crystal	method	remark	hole barrier from the first layer into the second [eV]
interface of aluminum antimonide with In0.75Al0.1875Ga0.0625As, (110) orientation, at the in-plane lattice constant of GaSb	ML-HSE06+SOC	this method failed a lab check	0.27